Surrogate-model predictions

compound & method & remark & work of separation [J/m²] \\
\hline
ZnRh$_{2}$O$_{4}$(110) on top of hexagonal BN(0001) & estimated r²SCAN+rVV10 & - & 0.75 \\
GeSb$_{2}$Te$_{4}$(0001) on top of BaSe$_{3}$(100) & estimated r²SCAN+rVV10 & - & 0.34 \\
P312 SrGeTeO6(0001) on Fm-3m CaF2(111) & estimated r²SCAN+rVV10 & - & 0.32 \\
Pt(111)/LiYF$_{4}$(101) & estimated r²SCAN+rVV10 & this method failed a lab check: a work of adhesion's change between two substrates & 0.53 \\
Fd-3m LaRh2(111) on Fm-3m BaO(100) & estimated r²SCAN+rVV10 & this method failed a lab check: work of separation & 1.03 \\
RuAl(110) on ZnAl2O4(001) (spinel structure) & estimated r²SCAN+rVV10 & this method failed a lab check: a work of adhesion's change between two substrates & 1.16 \\
Fd-3m ScNi2(111) on Im-3m K(111) & estimated r²SCAN+rVV10 & - & 1.11 \\
PbS(111) on top of NaRhO$_{2}$(10-14) & estimated r²SCAN+rVV10 & - & 0.61 \\
NaI(100) on top of LiC(011) & estimated r²SCAN+rVV10 & - & 0.27 \\
Tl(0001) on top of BaAg$_{5}$(0001) & estimated r²SCAN+rVV10 & - & 1.38 \\
In$_{4}$Te$_{3}$(010) on top of AcOBr(001) & estimated r²SCAN+rVV10 & - & 0.2 \\
I4/mmm Ca4P2O(101) on I4/mmm Cs2HgO2(101) & estimated r²SCAN+rVV10 & - & 1 \\
CoB(001) on top of KAuO$_{2}$(011) & estimated r²SCAN+rVV10 & this method failed a lab check: work of separation & 1.28 \\
P4/mbm YB4(100) on P63/mmc NbSe2(0001) & estimated r²SCAN+rVV10 & - & 1.44 \\
Fm-3m HoTe(100) on P6/mmm CoSn(10-10) & estimated r²SCAN+rVV10 & - & 1.77 \\
LaCu$_{2}$(0001) on top of body-centered cubic W(100) & estimated r²SCAN+rVV10 & - & 4.33 \\